# Output of a DFT surrogate for real and hypothetical materials (not simulated directly)

a-SnO2-Ga2O3-ZnO-ZrO2 (molar ratio 60.5:16.3:16.3:7) was studied in ML-DFT-r2SCAN (remark: a learned potential made the glass), where its DC dielectric constant equals 14. amorphous Si57Ta38H5 at 2.329 g/cm³ was studied in ML-DFT-r2SCAN (remark: a learned potential made the glass), where its DC dielectric constant equals 18. amorphous Zn55Mg45 oxide was studied in ML-DFT-r2SCAN (remark: a learned potential made the glass), where its DC dielectric constant equals 11. Within ML-DFT-r2SCAN, a-B0.51Si0.27Al0.22O1.31N0.21 (remark: a learned potential made the glass) is found to have a DC dielectric constant of 4.6. Within ML-DFT-r2SCAN, a-Si0.92La0.08O0.78N0.78 (remark: a learned potential made the glass) is found to have a DC dielectric constant of 8. Within ML-DFT-r2SCAN, amorphous Ge40Si19Se41 (remark: a learned potential made the glass) is found to have a DC dielectric constant of 15. Within ML-DFT-r2SCAN, amorphous Y81La19 oxide (remark: a learned potential made the glass) is found to have a DC dielectric constant of 20. amorphous Si51Zr28Te21 oxide was studied in ML-DFT-r2SCAN (remark: a learned potential made the glass), where its DC dielectric constant equals 9. Within ML-DFT-r2SCAN, amorphous PbO-doped GeO2 (19 mol% PbO) (remark: a learned potential made the glass) is found to have a DC dielectric constant of 9. a-HfO2-SnO2-SiO2 (32 mol% SnO2 and 5 mol% SiO2, balance HfO2) was studied in ML-DFT-r2SCAN (remark: a learned potential made the glass), where its DC dielectric constant equals 16. Within ML-DFT-r2SCAN, amorphous Si92N8 at 2.238 g/cm³ (remark: a learned potential made the glass) is found to have a DC dielectric constant of 16. Within ML-DFT-r2SCAN, amorphous Sn43W24As22Zn11 oxide (remark: a learned potential made the glass) is found to have a DC dielectric constant of 12. Within ML-DFT-r2SCAN, amorphous Zr41Lu24Si19Ti16 oxide (remark: a learned potential made the glass) is found to have a DC dielectric constant of 17. amorphous Si96Ca4 oxynitride with 68% N was studied in ML-DFT-r2SCAN (remark: a learned potential made the glass), where its DC dielectric constant equals 8. a-SnO2-In2O3-SiO2-Ga2O3 (molar ratio 72.1:12.2:11.6:4.1) was studied in ML-DFT-r2SCAN (remark: a learned potential made the glass), where its DC dielectric constant equals 14. a-Al2O3-Y2O3-La2O3 (21 mol% Y2O3 and 8 mol% La2O3, balance Al2O3) was studied in ML-DFT-r2SCAN (remark: a learned potential made the glass), where its DC dielectric constant equals 12.